Estimates for ideal, clean interfaces

{"compound": "Re(0001) on MgCO3(10−14) (calcite structure)", "method": "ML-predicted r2SCAN+rVV10", "remark": "this method failed a lab check: a work of adhesion's change between two substrates", "interfacial work of separation [J/m^2]": 0.68}
{"compound": "orthorhombic SrBi2Ta2O9(100) on a cubic Li2Te(111) substrate", "method": "ML-predicted r2SCAN+rVV10", "interfacial work of separation [J/m^2]": 0.87}
{"compound": "Fd-3m ZrW2(100) on F-43m ZnS(100)", "method": "ML-predicted r2SCAN+rVV10", "remark": "this method failed a lab check: work of separation", "interfacial work of separation [J/m^2]": 3.64}
{"compound": "rhombohedral RbHoSe2(0001) on a rhombohedral Cs2O(0001) substrate", "method": "ML-predicted r2SCAN+rVV10", "interfacial work of separation [J/m^2]": 0.45}
{"compound": "cubic TaN(100) on a tetragonal MnAl(001) substrate", "method": "ML-predicted r2SCAN+rVV10", "interfacial work of separation [J/m^2]": 3.17}
{"compound": "tetragonal CuAl2(101) on a tetragonal MnF2(110) substrate", "method": "ML-predicted r2SCAN+rVV10", "remark": "this method failed a lab check: work of separation", "interfacial work of separation [J/m^2]": 0.95}
{"compound": "hexagonal Ti3SiC2(0001) on a hexagonal ZrB2(10-11) substrate", "method": "ML-predicted r2SCAN+rVV10", "interfacial work of separation [J/m^2]": 3.97}
{"compound": "P-3m1 PtS2(0001) on Fm-3m MgS(100)", "method": "ML-predicted r2SCAN+rVV10", "interfacial work of separation [J/m^2]": 0.32}
{"compound": "P42/m PdS(001) on P4/nmm LaCuOS(001)", "method": "ML-predicted r2SCAN+rVV10", "interfacial work of separation [J/m^2]": 1.51}
{"compound": "tetragonal CdZnTe2(100) [zincblende (110)] on a tetragonal Cu2CdSiTe4(001) substrate", "method": "ML-predicted r2SCAN+rVV10", "interfacial work of separation [J/m^2]": 0.33}
{"compound": "Re(0001) in contact with C49-type TiSi2(001)", "method": "ML-predicted r2SCAN+rVV10", "remark": "this method has passed no lab check, and failed one on pairs that react", "interfacial work of separation [J/m^2]": 4.01}
{"compound": "cubic Co2FeSi(110) on a rhombohedral InGaZnO4(11-20) substrate", "method": "ML-predicted r2SCAN+rVV10", "remark": "this method failed a lab check: work of separation", "interfacial work of separation [J/m^2]": 2.05}
{"compound": "RuAl(110) on Ta2C(0001) (anti-CdI2 structure)", "method": "ML-predicted r2SCAN+rVV10", "remark": "this method has passed no lab check, and failed one on pairs that react", "interfacial work of separation [J/m^2]": 5.31}
{"compound": "tetragonal NbP(001) on a tetragonal MgF2(100) substrate", "method": "ML-predicted r2SCAN+rVV10", "remark": "this method failed a lab check: work of separation", "interfacial work of separation [J/m^2]": 0.9}
{"compound": "Im-3m Li(110) on P63/mmc V2AlC(10-10)", "method": "ML-predicted r2SCAN+rVV10", "interfacial work of separation [J/m^2]": 1.72}
{"compound": "Ir(001) in contact with Si2N2O(010)", "method": "ML-predicted r2SCAN+rVV10", "remark": "this method failed its lab check", "interfacial work of separation [J/m^2]": 2.76}
{"compound": "rhombohedral NaHoS2(10-14) on a cubic CuCl(110) substrate", "method": "ML-predicted r2SCAN+rVV10", "interfacial work of separation [J/m^2]": 0.68}
{"compound": "rhombohedral PtCoO2(0001) on a hexagonal SrAg5(11-21) substrate", "method": "ML-predicted r2SCAN+rVV10", "interfacial work of separation [J/m^2]": 3.57}
{"compound": "cubic Ni(110) on an orthorhombic NdGaO3(001) substrate", "method": "ML-predicted r2SCAN+rVV10", "remark": "this method failed a lab check: work of separation", "interfacial work of separation [J/m^2]": 2}
{"compound": "rhombohedral NiS(11-20) on a cubic VTc(111) substrate", "method": "ML-predicted r2SCAN+rVV10", "interfacial work of separation [J/m^2]": 3.34}
{"compound": "tetragonal MnPt(110) on a hexagonal SrIn2P2(10-10) substrate", "method": "ML-predicted r2SCAN+rVV10", "remark": "this method failed a lab check: work of separation", "interfacial work of separation [J/m^2]": 1.76}
{"compound": "hexagonal YGa2(10-11) on a hexagonal MoS2(0001) substrate", "method": "ML-predicted r2SCAN+rVV10", "remark": "this method failed a lab check: work of separation", "interfacial work of separation [J/m^2]": 0.6}
{"compound": "I41/amd WB(001) on P63mc GaN(10-10)", "method": "ML-predicted r2SCAN+rVV10", "remark": "this method failed a lab check: work of separation", "interfacial work of separation [J/m^2]": 2.3}
{"compound": "cubic Pd16S7(110) on a cubic Ca3PN(110) substrate", "method": "ML-predicted r2SCAN+rVV10", "remark": "this method failed a lab check: work of separation", "interfacial work of separation [J/m^2]": 2.35}